Surrogate-model predictions for known or invented materials.

We ran ML-r2SCAN meta-GGA on the (100) surface of Er4ZnS3 in Pm-3m and found that its surface energy is 0.83 J/m².
We ran ML-PBEsol+SOC on RhZn in #198 and found that its phonon-limited resistivity at 300 K is 27.7 μΩ cm.
When MgSiO3 in C2/c is calculated with ML-r²SCAN+U and HSE06, the static dielectric constant is 6.7.
We ran ML-r2SCAN meta-GGA on a (114) slab of Mn4Zn4CoS9 in #82 and found that its surface energy is 0.71 J/m².
We ran ML-r²SCAN with hybrid band edges on the GaN/Sn0.9Al0.1O1.19N0.51 interface (remark: a learned potential made the glass; this method failed a lab check) and found that its electron barrier is -0.68 eV.
When a-AlSiTaOxNy (Al:Si:Ta = 51:29:20, O:N = 86:14) is calculated with an ML model of a learned potential, the density is 3.95 g/cm³.
When P63/mmc WS2(0001) on I-43d Cu15Si4(110) is calculated with ML-r²SCAN+rVV10 (remark: this method failed a lab check), the work of separation is 0.94 J/m².
When a-Nb0.57Zr0.43O2.285 is calculated with ML-r²SCAN+rVV10 (remark: a learned potential made the glass), the formation energy is -3.17 eV/atom.
When B2In5Zn4 in #4 is calculated with ML-r2SCAN meta-GGA, the predicted band gap is 0.00 eV.
We ran ML-r2SCAN meta-GGA on (Al,Sr)O_x-inserted amorphous SiO2/HfO2 (inserted cations: 75% Al, 25% Sr) (remark: a learned potential made the glass; this method failed a lab check; the HfO2 is largely crystalline) and found that its threshold shift is -0.286 V.
When the Si1−xGex (x = 0.875)/InxAl1−xAs (x = 0.3125) heterojunction grown on AlP0.5625Sb0.4375(001) is calculated with ML-HSE06+SOC (remark: this method failed a lab check), the electron barrier from the first layer into the second is 0.40 eV.
When V_Pt migration in NpCoPt in #63 (path: the easiest) is calculated with ML-r²SCAN on a learned potential's paths, the migration barrier is 1.31 eV.